Calculated results with some random noise added

Si2N2O (space group Cmc21), Pd in interstitial configuration, q = 0, orthorhombic by approximate r2SCAN → diffusion barrier (along [0 0 1]) 0.52 eV